A fitted model's guesses for known or invented materials (not first-principles results)

Within ML-r²SCAN+rVV10, bilayer WAg2S4 (remark: this method failed a lab check) is found to have an interfacial work of separation of 0.24 J/m2.
the Sb2Te2O homobilayer was studied in ML-r²SCAN+rVV10 (remark: this method failed a lab check), where its interfacial work of separation equals 0.32 J/m2.